Estimates, from a fitted model

compound | ML-estimated Debye temperature [K]
WRuRhPt: 400
F2: 157
Ca0.8Ce0.2IrSi3: 343
Rh3P14: 532
LuAl9Co2: 479
Re7Mo3: 357
GeLiNdS4: 286
DyPdIn: 215